# A fitted model's guesses for known or invented materials (not calculations)

| compound | symmetry | system | functional | remark | result |
|---|---|---|---|---|---|
| Hf8Ti3Ta5Ga12 | Cmm2 | - | ML-r²SCAN, quasi-harmonic to first order | - | mean linear thermal expansion at 300 K by r2SCAN 8.1 10⁻⁶/K |
| K2MnCr2Se6 | C2/m, monoclinic | Sn incorporated on the Mn sublattice (Sn_{Mn}) | ML-HSE06 | further charges may be stable | transition level above valence band (+1/0) 0.36 eV |
| NaZn2BH2O5 | I4/m, tetragonal | - | an ML model of an optimally tuned hybrid with spin-orbit coupling | - | estimated band gap 6.75 eV |
| Hf2Pd contact to diamond(111) | - | - | ML-r²SCAN with HSE06 band edges | this method failed a lab check | electron barrier 4.07 eV |